This document contains no calculations or measurements, only machine-learned estimates of what each named method would give. Some random noise has been added.

For the interface between In(101) and fluorite-type CoSi2(110) containing C at an areal density of 14.1 nm^-2 (remark: not checked against measurements), the surrogate r2SCAN interfacial work of separation is 1.25 J/m2.
For the product of the Sc interstitial falling into a single Zn vacancy in ZnTe (F-43m), surrogate HSE06 gives the binding energy (drop in energy from two distant neutral defects to one neutral pair) as 4.0 eV.
Surrogate HSE06 | Mo occupying one Ge site directly beside Cl on the Ge sublattice in Ge (Fd-3m) | neutral binding energy (referenced to the two isolated neutral defects, positive if pairing is favoured) | about 1.5 eV
For a system consisting of H at an interstitial site at the junction of Pt2Ge and Si(001) (remark: an idealized interface), the surrogate r2SCAN interfacial dopant segregation energy is -0.8 eV.
Method: surrogate r2SCAN; property: solute segregation energy (energy with the dopant at its preferred interface site less that with it in the semiconductor); structure: Cu at an interstitial site where Ti3Rh5 meets Si(111) (remark: an idealized interface); value: -1.3 eV.
Applied to one Al atom in an interstitial position and an interstitial Pt atom on neighbouring sites in zinc-blende InP (remark: all defects neutral), surrogate HSE06 gives the pair binding energy as 1.28 eV.
For the complex binding energy (sum of the two neutral formation energies minus that of the neutral pair) for an extra Hf atom between lattice sites with B at a site normally held by Ge as its nearest neighbour in SiGe (F-43m), the surrogate HSE06 value is 1.25 eV.
When a layer of Rh(111) on a substrate of LiF(001) (rock salt structure) with B at 3.5 atoms per nm² sandwiched between them (remark: this method failed a lab check: a work of adhesion's change between two substrates) is treated with surrogate r2SCAN+rVV10, the relaxed interfacial work of separation is 0.61 J/m².
We report the surrogate HSE06 neutral binding energy (referenced to the two isolated neutral defects, positive if pairing is favoured) for the nearest-neighbour configuration of Ru at a site normally held by Ga and interstitial B in zinc-blende GaSb as 2.4 eV.
The surrogate r2SCAN functional places the interfacial dopant segregation energy for the Al interstitial at the boundary between Ge(111) and a film of ScPd (relaxed from COD 1523179) (remark: an idealized interface) at -3.3 eV.
With exchange and correlation described by surrogate HSE06, the pairing energy (isolated neutral defects minus neutral pair, positive if bound) for the Al interstitial immediately neighbouring Ti substituting for Sc in bixbyite Sc2O3 is about 0.1 eV.
Turning to the Au(111)/PdSi(111) (MnP structure) junction incorporating F impurities at 3.8e14 cm⁻² (remark: this method has passed no lab check, and failed one on pairs that react), the surrogate r2SCAN+rVV10 relaxed adhesion energy (work per area to split the interface, minimized over which surface keeps the impurity) amounts to about 1.4 J/m².
For the segregation energy per dopant atom of Sb on a host lattice site at the buried interface of TaGe2 (CrSi2 type)-covered Si(001) (remark: an idealized interface), surrogate r2SCAN yields -0.6 eV.
Q: What is the surrogate r2SCAN relaxed work of adhesion for a film of Au(111) on Re-ended rhenium diboride-type ReB2(0001) with S at an areal density of 5.9 nm^-2 at the interface (remark: not checked against measurements)? A: 0.2 J/m2.
Surrogate r2SCAN | the Ni2Ga3/Ge(001) heterointerface hosting a single N interstitial (remark: an idealized interface) | best-site segregation energy | -1.9 eV
Within surrogate r2SCAN+rVV10, the interfacial work of separation (both surfaces relaxed, impurity retained by the one that binds it more strongly) for the interface between Ag(111) and ZrN(001) (rock salt structure) containing S at an areal density of 12.4 nm^-2 (remark: this method has passed no lab check, and failed one on pairs that react) comes to about 0.98 J/m2.
